Surrogate-model predictions:

[ML-r²SCAN] orthorhombic Ca28Al11(051) surface (space group Imm2): surface energy = 0.7 J/m²
[ML-r2SCAN+rVV10] monoclinic Ta5V7O30 (space group P2): bulk modulus = 56 GPa